| crystal | functional | remark | ideal work of separation (W_sep) [J m-2] |
|---|---|---|---|
| SiGe(110)/CsS(011) interface | ML-r2SCAN+rVV10 | this method failed a lab check | 0.51 |
| Ti(0001)/Ta₅N₆(101̄0) interface | ML-r2SCAN+rVV10 | this method failed a lab check | 5.27 |
| Y₂Ti₂O₇(100)/SnF₄(001) interface | ML-r2SCAN+rVV10 | this method failed a lab check | 0.80 |
| HfS₃(001)/InGaO₃(0001) interface | ML-r2SCAN+rVV10 | this method failed a lab check | 0.28 |
| NiSb₂(010)/CuBSe₂(101) interface | ML-r2SCAN+rVV10 | this method failed a lab check | 0.88 |
| Fm-3m LaS(100) on P63/m Ba4Ta2O9(0001) | ML-r2SCAN+rVV10 | this method failed a lab check | 0.48 |
| ZrRu(110)/rhombohedral Ga₂O₃(0001) interface | ML-r2SCAN+rVV10 | this method failed a lab check | 2.30 |
| Fm-3m LuS(100) on Fm-3m HfN(100) | ML-r2SCAN+rVV10 | this method failed a lab check | 1.34 |
| TiGe₂(111)/CsPbF₃(110) interface | ML-r2SCAN+rVV10 | this method failed a lab check | 0.45 |
| Pnma PbCl2(001) on P42/mnm MnF2(100) | ML-r2SCAN+rVV10 | this method failed a lab check | 0.35 |
| Au(110)/Nb₃Te(110) interface | ML-r2SCAN+rVV10 | this method failed a lab check | 4.29 |
| ScS(100)/Ba₃As₂O₈(011̄2) interface | ML-r2SCAN+rVV10 | this method failed a lab check | 0.70 |
| R-3m PtCoO2(01-12) on Ia-3d Y3Al5O12(110) | ML-r2SCAN+rVV10 | this method failed a lab check | 1.61 |
| PtAl(100)/Mg₄Nb₂O₉(0001) interface | ML-r2SCAN+rVV10 | this method failed a lab check | 1.23 |
| SrF₂(110)/MgO(100) interface, lattice match 2 | ML-r2SCAN+rVV10 | this method failed a lab check | 0.52 |
| CrI₃(0001)/hexagonal MoTe₂(0001) interface | ML-r2SCAN+rVV10 | this method failed a lab check | 0.26 |
| CaSnF₆(011̄2)/Y₂SiO₅(201̄) interface | ML-r2SCAN+rVV10 | this method failed a lab check | 1.14 |
| NiTe₂(0001)/Ge(111) interface, lattice match 2 | ML-r2SCAN+rVV10 | this method failed a lab check | 1.12 |
| Ta₃AlC₂(0001)/RbYS₂(101̄4) interface | ML-r2SCAN+rVV10 | this method failed a lab check | 1.37 |
| HoNiSb(110)/KGa₃(112) interface | ML-r2SCAN+rVV10 | this method failed a lab check | 1.72 |
| cubic CdS(110)/YSF(0001) interface | ML-r2SCAN+rVV10 | this method failed a lab check | 0.69 |
| Fm-3m Al(100) on P4/nmm PbClF(001) | ML-r2SCAN+rVV10 | this method failed a lab check | 0.31 |
| Ni₃S₂(101̄1)/La₂Zr₂O₇(110) interface | ML-r2SCAN+rVV10 | this method failed a lab check | 0.73 |
| Pbam Ru5Si3(110) on Fm-3m SnS(110) | ML-r2SCAN+rVV10 | this method failed a lab check | 2.27 |
| LiCl(100)/RbHoO₂(101̄4) interface | ML-r2SCAN+rVV10 | this method failed a lab check | 0.51 |
| Fm-3m BaF2(111) on I-42m Cu2ZnGeSe4(101) | ML-r2SCAN+rVV10 | this method failed a lab check | 0.47 |
| ZrMo₂O₈(001)/AlInP₂(100) [zincblende (110)] interface, lattice match 3 | ML-r2SCAN+rVV10 | this method failed a lab check | 0.88 |
| Ca₂ZnN₂(001)/BaMg₂Bi₂(0001) interface | ML-r2SCAN+rVV10 | this method failed a lab check | 1.02 |
| HfTe₂(0001)/TiO₂(100) (P4₂/mnm) interface | ML-r2SCAN+rVV10 | this method failed a lab check | 0.25 |
| cubic TaN(100)/Ir₂P(111) interface | ML-r2SCAN+rVV10 | this method failed a lab check | 3.21 |
| Cu₃Al(100)/BaSe(100) interface, lattice match 2 | ML-r2SCAN+rVV10 | this method failed a lab check | 0.78 |
| I-42d CuBSe2(101) on Cc Cu2SnS3(010) | ML-r2SCAN+rVV10 | this method failed a lab check | 0.95 |